Within ML-r2SCAN meta-GGA, Cs2Ti4BeSiB7 (P4/mmm, No. 123) is found to have a ħω_p,min of 0.98 eV. Within ML-r2SCAN meta-GGA, Pd2PtGa (P4/mbm, No. 127) is found to have an imaginary dielectric function ε_2(633 nm) of 28.7. Within ML-r2SCAN meta-GGA, PtSbS (P213) is found to have a constant-volume specific heat (Cv, 298 K) of 0.200 J/(g K). Fm-3m ThN(110) on Im-3m Mo(100) was studied in ML-r²SCAN+rVV10, where its minimum distance across the interface d_min equals 2.14 Å.